Machine-learning estimates, not calculations

crystal	space group	system	functional	result
sapphire (Al2O3)	-	Ge_Al-S_O pair	estimated HSE06	energy released by the reaction Ge_Al(+1) + S_O(0) → Ge_Al–S_O(+1) 0.55 eV
cassiterite (SnO2)	-	one Hf atom in place of a host Sn atom and substitutional B on the Sn site on neighbouring sites	surrogate HSE06	energy released by the reaction B_Sn(0) + Hf_Sn(0) → B_Sn–Hf_Sn(0) 0.4 eV
crystalline InGaZnO4, with Ga and Zn ordered in rows	-	nearest-neighbor pair of substitutional scandium on the gallium sublattice and a potassium atom occupying a zinc site	surrogate HSE06	binding energy evaluated at mid-gap 0.03 eV
4H-SiC	P63mc	S on C's site next to S on C's site	ML-HSE06	binding energy of the complex formed via S_C(0) + S_C(+1) → S_C–S_C(+1) 0.33 eV